README: all listed values are machine-learned estimates of what the stated method would give and should not be cited as calculations or measurements. Some random noise has been added.

System: the nearest-neighbour configuration of interstitial Mo and the H interstitial in C (Fd-3m) (remark: all defects neutral); functional: ML-HSE06; binding energy: about 2.5 eV.
Density functional theory with ML-HSE06 puts the binding energy (separated minus paired, all defects neutral) for substitutional Cl on the S site and Na occupying one Mo site side by side in bulk 2H-MoS2 at 1.8 eV.
With the ML-HSE06 functional, the pair stabilization energy (energy saved by combining two neutral defects into a neutral complex) for the W-on-Al substitution in the first coordination shell of the As-on-O substitution in Al2O3 (C2/m) works out to 1.7 eV.
For the association energy (energy released on pairing, with all species neutral) for zinc-blende InP containing a vacant P site and substitutional Ga on the In site as nearest neighbours, the ML-HSE06 value is about 0.58 eV.
Applied to interstitial Ag as a nearest neighbour of Mn at a site normally held by Zn in ZnSe (F-43m) (remark: all defects neutral), ML-HSE06 gives the defect-pair binding energy as 1.2 eV.
ML-HSE06 puts the pair dissociation energy (energy needed to split the neutral pair into isolated neutral defects) for rutile SnO2 with a vacancy on the Sn sublattice sitting right next to Ta at a site normally held by Sn at 3.1 eV.
Our ML-HSE06 estimate of the pair binding energy (energy of the isolated neutral defects minus that of the neutral pair) for quartz-type GeO2 with substitutional Ta on the Ge site sitting right next to one W atom in place of a host Ge atom is 2.6 eV.
Result for a complex of vanadium at an interstitial site and one Hf atom in an interstitial position at nearest-neighbour separation in 4H-SiC (remark: all defects neutral), ML-HSE06 level, defect-defect binding energy: about 2.48 eV.
